Surrogate-model predictions

I4/m Ti5Se4(100)/P4/mcc TaTe4(100) stack by surrogate r2SCAN+rVV10 -> work of separation 0.6 J/m²
I-4 Ni3P(110)/P-3m1 MgI2(0001) stack by surrogate r2SCAN+rVV10 (remark: this method failed a lab check: work of separation) -> work of separation 0.34 J/m²